Predictions of a model fitted to DFT for possibly hypothetical materials (not simulated directly)

Within ML-r²SCAN, the Hf(SeS<sub>3</sub>)<sub>2</sub>(011) surface in P2<sub>1</sub>/c (from the bulk band edges) is found to have an ionization potential of 6.19 eV. the CsGeB<sub>3</sub>O<sub>7</sub>(010) surface in Pna2<sub>1</sub> (from the bulk band edges) was studied in ML-r²SCAN, where its ionization potential equals 7.28 eV. The (0001) surface of Gd(SH)3 in P63/m (from the bulk band edges) was studied in ML-r²SCAN, where its ionization potential equals 5.31 eV. Within ML-HSE, the (11-1) facet of CaAlO(VO<sub>4</sub>) in P2<sub>1</sub>/c (from the bulk band edges) is found to have an ionization potential of 8.38 eV. Within ML-HSE, the (100) surface of RbBiSe2S6 in P21 (from the bulk band edges) is found to have an ionization potential of 6.05 eV. the Hg<sub>2</sub>CdS<sub>3</sub>(110) surface in Cmc2<sub>1</sub> (from the bulk band edges) was studied in ML-r²SCAN, where its ionization potential equals 5.84 eV. the Sr<sub>8</sub>Zn<sub>6</sub>Ga<sub>3</sub>Sn<sub>2</sub>Sb<sub>3</sub>N<sub>20</sub>(210) surface in P2<sub>1</sub>/c (from the bulk band edges) was studied in ML-r²SCAN, where its ionization potential equals 3.94 eV. Within ML-r²SCAN, the (001) surface of Mg2SnO4 in P4122 (from the bulk band edges) is found to have an ionization potential of 6.61 eV. the Rb<sub>2</sub>Pb(SeS<sub>4</sub>)<sub>2</sub>(10-11) surface in R-3m (from the bulk band edges) was studied in ML-r²SCAN, where its ionization potential equals 4.90 eV. The (120) surface of MgZrO3 in Pnma (from the bulk band edges) was studied in ML-HSE, where its ionization potential equals 7.78 eV. Within ML-r²SCAN, the SrYCd<sub>3</sub>GaO<sub>7</sub>(21-31) surface in P6<sub>3</sub>mc (from the bulk band edges) is found to have an ionization potential of 5.33 eV. the Rb<sub>2</sub>NaPO<sub>4</sub>(001) surface in P1 (from the bulk band edges) was studied in ML-HSE, where its ionization potential equals 4.92 eV. Within ML-HSE, the (102) surface of Na3PaO4 in Fmmm (from the bulk band edges) is found to have an ionization potential of 5.40 eV. The (111) facet of caesium telluride (Cs<sub>2</sub>Te) in Fm-3m (from the bulk band edges) was studied in ML-HSE, where its ionization potential equals 3.39 eV. the KLiPa<sub>2</sub>TiSnO<sub>10</sub>(100) surface in Iba2 (from the bulk band edges) was studied in ML-r²SCAN, where its ionization potential equals 6.10 eV. Within ML-r2SCAN+rVV10, the Cs<sub>3</sub>BaGeI<sub>7</sub>(001) surface in Cm (from the bulk band edges) is found to have an ionization potential of 5.22 eV.